These calculated values have been blurred a little, so none is exact

Crystal  Symmetry  System  Theory  Remark  Result
monoclinic ZrO2  P21/c  Ge on Zr's site next to a vacancy of O  approximate hybrid DFT (HSE06)  -  association energy (energy cost of separating the pair) for Ge_Zr′′ + V_O^• -> (Ge_Zr–V_O)′ 1.65 eV
beta-Ga2O3  C2/m  Cl on O's site next to Ge on Ga's site  approximate hybrid DFT (HSE06)  -  association energy (energy cost of separating the pair) for neutral pair from neutral constituents 0.2 eV
monoclinic HfO2  P21/c  Lu on Hf's site next to interstitial Cu  approximate hybrid DFT (HSE06)  -  E(0/2-) - E_VBM 5.48 eV
4H-SiC  No. 186  Si monovacancy  approximate hybrid DFT (HSE06)  v_Si can rearrange into a lower defect  E(0/1-) - E_VBM 0.82 eV
beta-Si3N4  P63/m  C on Si's site next to Ti on Si's site  approximate hybrid DFT (HSE06)  some electrons of C_Si–Ti_Si(-4) may be the host's own; C_Si–Ti_Si(-4) may not be converged; C_Si(-4) can rearrange into a lower defect; some electrons of C_Si(-4) may be the host's own; C_Si(-4) may not be converged  association energy (energy cost of separating the pair) for Fermi energy at the conduction band edge -1.11 eV
Si  -  defect pair of Zn on a lattice site and B on a lattice site  approximate hybrid DFT (HSE06)  -  association energy (energy cost of separating the pair) for B_Si′ + Zn_Si^× -> (B_Si–Zn_Si)′ -0.14 eV
HfZrO4  No. 7  defect pair of Ga replacing Hf and C replacing O, alloy in an ordered configuration  approximate hybrid DFT (HSE06)  the host may rearrange around C_O–Ga_Hf(+5); C_O–Ga_Hf(+5) may not be converged; the host may rearrange around C_O(+6); C_O(+6) may not be converged  association energy (energy cost of separating the pair) for C_O^•••••• + Ga_Hf′ -> (C_O–Ga_Hf)^••••• 2.58 eV
GaN  -  defect pair of Sc replacing Ga and C replacing N  approximate hybrid DFT (HSE06)  -  E(0/1-) - E_VBM 1.09 eV